Machine-learning estimates, not calculations

| Compound | Functional | Remark | Ideal work of separation [J/m^2] |
|---|---|---|---|
| Hf (0001) on AuSn (0001) | ML-r²SCAN+rVV10 | - | 3.36 |
| PaAs (100) on NbP (001) | ML-r²SCAN+rVV10 | - | 3.41 |
| Ni3Sn4 (001) on VN (100) | ML-r²SCAN+rVV10 | - | 1.6 |
| V3Sn (110) on trigonal SiO2 (10-10) | ML-r²SCAN+rVV10 | this method failed a lab check: work of separation | 3.35 |
| Ta4N5 (001) on AgTaF6 (001) | ML-r²SCAN+rVV10 | this method failed a lab check: work of separation | 1.4 |
| Cu (111) on KNdS2 (0001) | ML-r²SCAN+rVV10 | this method failed a lab check: work of separation | 0.41 |
| RuAl (100) on MoP (10-11) | ML-r²SCAN+rVV10 | - | 5.09 |
| LaPb3 (111) on Ti3AlC (111) | ML-r²SCAN+rVV10 | - | 2.33 |
| TbMg (100) on Ti3InN (100) | ML-r²SCAN+rVV10 | - | 2.62 |
| Mo3Si (100) on Pt2Si (101) | ML-r²SCAN+rVV10 | - | 3.79 |
| YCo5 (0001) on rhombohedral MoS2 (0001) | ML-r²SCAN+rVV10 | this method failed a lab check: work of separation | 1.7 |
| R-3m RbHoO2(0001) on Pnma SrY2O4(100) | ML-r²SCAN+rVV10 | - | 1.01 |
| Ge3N4 (10-10) on ScAlO3 (100) | ML-r²SCAN+rVV10 | - | 1.5 |
| Dy (0001) on NaRhO2 (0001) | ML-r²SCAN+rVV10 | this method failed a lab check: work of separation | 1.6 |
| LiGa (110) on ZnGeP2 (110) | ML-r²SCAN+rVV10 | this method failed a lab check: work of separation | 1.41 |
| Im-3m Fe(110) on Pnnm CrB4(101) | ML-r²SCAN+rVV10 | - | 4.32 |
| Fm-3m Rh2P(110) on Fm-3m ScB12(100) | ML-r²SCAN+rVV10 | - | 3.04 |
| K (111) on hexagonal C (0001) | ML-r²SCAN+rVV10 | - | 0.4 |
| Fm-3m VN(100) on R-3m HgIn(10-14) | ML-r²SCAN+rVV10 | - | 1 |
| TiN (100) on Bi4Se3 (0001) | ML-r²SCAN+rVV10 | - | 0.64 |
| LaCu2 (0001) on BP (111)B | ML-r²SCAN+rVV10 | this method failed a lab check: work of separation | 2.34 |
| P4/mmm PdHg(111) on C2/m Pt3Si(11-1) | ML-r²SCAN+rVV10 | - | 2.71 |
| CuAu3 (100) on HgCdTe2 (001) [zincblende (100)] | ML-r²SCAN+rVV10 | this method failed a lab check: work of separation | 1.03 |
| YCo5 (11-21) on ErMg (111) | ML-r²SCAN+rVV10 | - | 3.32 |
| Fm-3m PtIn2(110) on Pnnm OsSb2(010) | ML-r²SCAN+rVV10 | this method failed a lab check: work of separation | 1.45 |
| MnBi (10-10) on hexagonal CdS (11-20) | ML-r²SCAN+rVV10 | this method failed a lab check: work of separation | 0.58 |
| F-43m ZnTe(110) on F-43m SiGe(110) | ML-r²SCAN+rVV10 | - | 1.1 |
| Y2C (0001) on SrN2O6 (111) | ML-r²SCAN+rVV10 | this method failed a lab check: work of separation | 4.03 |
| Pm-3m ScAl3(100) on Fm-3m HfN(100) | ML-r²SCAN+rVV10 | - | 2 |
| CuAlS2 (110) on Gd2Ti2O7 (110) | ML-r²SCAN+rVV10 | - | 0.88 |
| Ce(001) on S-ended Ti2SC(0001) (211 MAX structure) | ML-r²SCAN+rVV10 | this method has passed no lab check, and failed one on pairs that react | 3.21 |
| NiSb2 (101) on Ti5Si4 (100) | ML-r²SCAN+rVV10 | - | 2.45 |